Surrogate-model predictions

tetragonal WSi2(101) on tetragonal Ba2PbO4(001)
functional: ML-r2SCAN+rVV10
remark: this method failed a lab check: work of separation
work of separation: 2.68 J/m²

P-6m2 WC(11-20) on Fd-3m LaNi2(111)
functional: ML-r2SCAN+rVV10
work of separation: 3.59 J/m²

cubic K2SnCl6(100) on cubic Y2Ti2O7(100)
functional: ML-r2SCAN+rVV10
work of separation: 0.88 J/m²

bcc W(100) on cubic BAs(110)
functional: ML-r2SCAN+rVV10
remark: this method failed a lab check: work of separation
work of separation: 3.92 J/m²

Fd-3m C(110) on P-4m2 InGaSb2(100) [zincblende (110)]
functional: ML-r2SCAN+rVV10
work of separation: 2.58 J/m²

P3121 IrGe4(10-11) on F-43m BP(100)
functional: ML-r2SCAN+rVV10
remark: this method failed a lab check: work of separation
work of separation: 2.72 J/m²

orthorhombic Rb2ZnCl4(011) on tetragonal BaHI(001)
functional: ML-r2SCAN+rVV10
work of separation: 0.22 J/m²

TiSi2(001) [Cmcm] on fcc Au(110)
functional: ML-r2SCAN+rVV10
work of separation: 2.59 J/m²

cubic RuSi(110) on cubic BeS(110)
functional: ML-r2SCAN+rVV10
work of separation: 1.58 J/m²

orthorhombic YSi(010) on tetragonal PdHg(110)
functional: ML-r2SCAN+rVV10
work of separation: 2.16 J/m²

P42/mnm ZnF2(110) on Fm-3m Cs2SnCl6(100)
functional: ML-r2SCAN+rVV10
work of separation: 0.2 J/m²

cubic LaRu2(111) on C15 YPt2(111)
functional: ML-r2SCAN+rVV10
work of separation: 3.67 J/m²

orthorhombic Ti9Se2(010) on bcc W(110)
functional: ML-r2SCAN+rVV10
work of separation: 3.47 J/m²

HfGeO4(112) covered by CuZn(110)
functional: ML-r2SCAN+rVV10
remark: this method failed a lab check: a work of adhesion's change between two substrates
work of separation: 1.54 J/m²

rhombohedral Sb2TeSe2(0001) on tetragonal MgF2(101)
functional: ML-r2SCAN+rVV10
work of separation: 0.24 J/m²

cubic LaPd3(111) on cubic BaSnO3(110)
functional: ML-r2SCAN+rVV10
remark: this method failed a lab check: work of separation
work of separation: 1.69 J/m²

tetragonal FePt(100) on rhombohedral LaAlO3(01-12)
functional: ML-r2SCAN+rVV10
remark: this method failed a lab check: work of separation
work of separation: 1.59 J/m²

orthorhombic Ge2ON2(110) on foordite SnNb2O6(100)
functional: ML-r2SCAN+rVV10
work of separation: 1.29 J/m²

cubic ScAl3(100) on cubic RuAl(100)
functional: ML-r2SCAN+rVV10
work of separation: 6.84 J/m²

LaInO3(100) covered by Na(110)
functional: ML-r2SCAN+rVV10
remark: this method failed a lab check: a work of adhesion's change between two substrates
work of separation: 1.16 J/m²

Fm-3m Co2FeAl(111) on P213 PtAl(110)
functional: ML-r2SCAN+rVV10
work of separation: 3.73 J/m²

orthorhombic NiSi(001) on CaCu5-type ThIr5(11-21)
functional: ML-r2SCAN+rVV10
work of separation: 4.59 J/m²

P-6m2 MoC(10-10) on Cmce Ba2PdF6(100)
functional: ML-r2SCAN+rVV10
remark: this method failed a lab check: work of separation
work of separation: 0.86 J/m²

δ-Ni2Si(100) on fcc Pd(110)
functional: ML-r2SCAN+rVV10
work of separation: 4.25 J/m²

bcc W(110) on cubic AuZn(111)
functional: ML-r2SCAN+rVV10
work of separation: 3.36 J/m²

rhombohedral B13C2(01-12) on marcasite-type CuSe2(010)
functional: ML-r2SCAN+rVV10
work of separation: 2.26 J/m²

cubic FeCo(110) on B2 HoRh(111)
functional: ML-r2SCAN+rVV10
work of separation: 3.45 J/m²

tetragonal Ti5Te4(110) on WC-type MoP(10-10)
functional: ML-r2SCAN+rVV10
work of separation: 1.33 J/m²

InTaO4(−111) covered by Sr(001)
functional: ML-r2SCAN+rVV10
remark: this method failed a lab check: a work of adhesion's change between two substrates
work of separation: 2.42 J/m²

fcc Au(110) on rhombohedral Ga7Te10(01-12)
functional: ML-r2SCAN+rVV10
remark: this method failed a lab check: work of separation
work of separation: 1.25 J/m²

cubic BeSe(100) on sillenite Bi12GeO20(100)
functional: ML-r2SCAN+rVV10
work of separation: 1.55 J/m²

cubic HfN(100) on tetragonal CoSn2(100)
functional: ML-r2SCAN+rVV10
work of separation: 1.64 J/m²